# ML estimates (not simulated directly)

[ML-r²SCAN] BaCaNiGa [F-43m]: elastic constant C12 = 27 GPa
[ML-r²SCAN] Y4Fe4Sn [C2/m]: elastic constant C12 = 48 GPa
[ML-r²SCAN+rVV10] La4Bi2SeP [P2/m]: elastic constant C12 = 34 GPa
[ML-r²SCAN] Mg2Ru5Ge4 [Pbam]: elastic constant C12 = 115 GPa
[ML-r²SCAN+rVV10] BaAl2As2 [P21/c]: elastic constant C12 = 29 GPa
[ML-r²SCAN] AuCu4Ag [F-43m]: elastic constant C12 = 118 GPa
[ML-r²SCAN] ScZrB4 [P6/mmm]: elastic constant C12 = 56 GPa
[ML-r²SCAN] Sr6SnGe [P4/mmm]: elastic constant C12 = 12 GPa
[ML-r²SCAN] K2Sn3O7 [Pnma]: elastic constant C12 = 57 GPa
[ML-r²SCAN] Zr2Nb2N3 [C2/m]: elastic constant C12 = 160 GPa
[ML-r²SCAN] ScNi3Al2 [P63/mmc]: elastic constant C12 = 109 GPa
[ML-r²SCAN] Cu3NiGe [P63/mmc]: elastic constant C12 = 142 GPa
[ML-r²SCAN+rVV10] Lu2InSe3F3 [P4/mnc]: elastic constant C12 = 52 GPa
[ML-r²SCAN] Ca2Pd2Mg15 [R-3m]: elastic constant C12 = 26 GPa
[ML-r²SCAN] Hf3Zr3RhAg2 [P-62m]: elastic constant C12 = 92 GPa
[ML-r²SCAN+rVV10] GeSe [P63/mmc]: elastic constant C12 = 38 GPa
[ML-r²SCAN] ZrNb2C9 [R-3m]: elastic constant C12 = 150 GPa
[ML-r²SCAN] Ca4Pd5P5 [Cmcm]: elastic constant C12 = 66 GPa
[ML-r²SCAN+U] La10Ta2Zn3B4O28 [P21]: elastic constant C12 = 92 GPa
[ML-r²SCAN] InFeP2 [Amm2]: elastic constant C12 = 43 GPa
[ML-r²SCAN+rVV10] CdAlBiS [R3m]: elastic constant C12 = 37 GPa
[ML-r²SCAN] Re5B7 [P63/mmc]: elastic constant C12 = 202 GPa
[ML-r²SCAN] Pr2PtRh [P4/mmm]: elastic constant C12 = 83 GPa
[ML-r²SCAN] CuPd5S [P4/mmm]: elastic constant C12 = 152 GPa